SrLa₂SnO₆ in R-3, No. 148 by ML-r²SCANh → total (electronic + ionic) dielectric constant 24.9
InSn4S5 in I4/m by ML-DFT-r2SCAN → shear modulus 23.6 GPa